RbTl<sub>2</sub>GaGeS<sub>4</sub> (R3m)
functional: ML-r2SCAN+rVV10
modulus of rigidity: 11.7 GPa

Al<sub>2</sub>TeO<sub>6</sub> (P3<sub>2</sub>21), oxygen interstitial (O<sub>i</sub>)
functional: ML-r2SCAN with HSE06 band edges
remark: further charges may be stable
(+/0) level relative to the valence band maximum: 1.58 eV